Estimates, from a fitted model

For each compound: ML-estimated formation enthalpy [eV per atom]; ML-estimated thermal conductivity [W/(m K)]; ML-estimated Debye θ [K]; ML-estimated Vickers hardness H_V [GPa]
Na2Sm3Mn3Cl17: -2.1 0.90 212 1.0
WI6: -0.14 0.85 104 0.8
PdY: -0.9 47.6 244 1.7
Pd₅Rh₃: 0.03 82 359 0.9
CCu₂: 0.46 25.9 396 6.4
CrFO: -2.7 8.3 559 10
Nb2Al3: -0.40 14.9 495 8.0
Ga₃N₅Sr₃: -0.79 3.97 396 7.7